Machine-learning estimates, not calculations

Crystal, Theory, Remark, Work of separation (WoS) [J m-2]
Al-ended Ti2AlC(0001) (211 MAX type) with an Ir(111) overlayer, ML-estimated r²SCAN+rVV10, "this method has passed no lab check, and failed one on pairs that react", 4.9